Properties predicted by machine learning (not calculations):

[ML-r2SCAN+rVV10] CuHfO5Sn [P-1]: effective hole mass = 8 m₀
[ML-DFT-r2SCAN] CrRhRu6 [Pmma]: ΔHf = 0.0 eV atom⁻¹
[ML-DFT-r2SCAN] CdGe2Pt7 [I4/mmm]: shear modulus of elasticity = 56 GPa
[ML-DFT-r2SCAN] AsNb2O6 [P21]: ion-clamped dielectric constant (r²SCAN) = 6.3
[ML-HSE06 on a learned potential's paths] AgCs2O17Ta3Zr4 [C2/c], silver vacancy hopping, ion charge: 1, path: the easiest: migration energy = 1.4 eV
[ML-r2SCAN+rVV10] Li6MgBr8 [P1] (remark: without LO-TO splitting): ω_max(Γ) = 353 cm⁻¹
[ML-r2SCAN+rVV10] FeLa2Sb2VY2 [Cmc21]: shear modulus of elasticity = 34 GPa
[ML-DFT-r2SCAN] Ag3La4Mg [Pmmm]: B0 = 47 GPa
[ML-r2SCAN with HSE06 band edges] Na3O3Sb [I-43m], Ca(Na) (remark: further charges may be stable): (+1/0) defect level above the top of the valence band = 2.9 eV
[ML-DFT-r2SCAN] As2Be2Ca [P-3m1] (remark: without LO-TO splitting): ω_max(Γ) = 477 cm⁻¹
[ML-DFT-r2SCAN] Fe4Lu3N8Sc [P63/mcm]: shear modulus of elasticity = 90 GPa
[ML-DFT-r2SCAN] Ca8Ge3O16Pb [P2/m]: shear modulus of elasticity = 60 GPa
[ML-HSE06 + spin-orbit coupling] AlGaN (Al fraction 0.8125)/In0.3125Al0.4375Ga0.25N heterojunction, coherently strained to (0001)-oriented Al0.1875Ga0.8125N (remark: this method failed a lab check): barrier height for electrons going from Al0.8125Ga0.1875N to In0.3125Al0.4375Ga0.25N = -1.4 eV
[ML-DFT-r2SCAN] Al7Cu2Sc3 [R-3m]: Drude plasma energy ħΩ_p = 3.8 eV
[ML-r2SCAN+U] FrBa2Co2F9 [R3m]: ΔHf = -3.3 eV atom⁻¹
[ML-DFT-r2SCAN] Na6PdSe2S6 [Cmc21]: effective hole mass = 2.8 m₀
[an ML model of a learned potential] amorphous Mg0.54Si0.46OxNy (N/(N+O) = 0.16): mass per unit volume = 2.8 g/cm^3
[ML-r2SCAN with HSE06's shift] amorphous Si0.68Al0.25B0.07OxNy (N/(N+O) = 0.12) (remark: a learned potential made the glass; this method failed a lab check): predicted Tauc band gap = 6.2 eV
[ML-DFT-r2SCAN] Cs2La2S6U [C2/m]: mean κ_lat at 300 K with no phonon–isotope scattering (r2SCAN phonon BTE) = 1.6 W m-1 K-1
[ML-DFT-r2SCAN] Al5Co2MnPt2 [R-3m]: ΔHf = -0.7 eV atom⁻¹
[ML-DFT-HSE06] Ba2CeFe3SiO10 [P1]: predicted electronic band gap = 1.5 eV
[ML-r2SCAN+rVV10] NaBeSb2 [Pmmn], (013) surface: work function = 4.2 eV
[ML-DFT-r2SCAN] Er2Pt9Ga3 [C2/c], (20-1) surface: surface energy σ = 1.6 J/m²
[ML-DFT-r2SCAN] C5NiRe3Ti2 [Pnma]: B0 = 325 GPa
[ML-r2SCAN+rVV10] MnGa (001) [P4/mmm]/Cu2S (100) [P43212] interface (remark: this method failed a lab check): ideal work of separation = 2.4 J/m²
[ML-DFT-r2SCAN] amorphous As29Ge21Te50 (remark: a learned potential made the glass): static relative permittivity = 22
[ML-DFT-r2SCAN] MgRh4 [I4/m]: ΔHf = -0.2 eV atom⁻¹
[ML-r2SCAN+rVV10] GeHfNa2Te4 [P2/m]: average electron effective mass = 0.4 m₀
[ML-DFT-HSE06] Ga3Mn2NiO12Ti2 [P-1]: ΔHf = -2.3 eV atom⁻¹
[ML-r2SCAN+rVV10] amorphous La75Hf19Zr6 oxynitride with 13% N (remark: a learned potential made the glass): modulus of elasticity in tension = 87 GPa
[ML-r2SCAN+rVV10 with HSE06 band edges] TbHg (100) [Pm-3m] on a V2O5 (001) [P21/m] substrate (remark: this method failed a lab check; 4f levels left out): n-type Schottky barrier = 0.2 eV
[ML-r2SCAN+rVV10] amorphous Ta0.46Al0.28Sc0.26O1.96 (remark: a learned potential made the glass): modulus of elasticity in tension = 116 GPa